Predictions of a model fitted to DFT for possibly hypothetical materials.

When Ti₃C₂Cl₂/h-BN monolayer is calculated with ML-r2SCAN+rVV10 with HSE06 band edges (remark: this method failed a lab check), the electron barrier is 3.57 eV.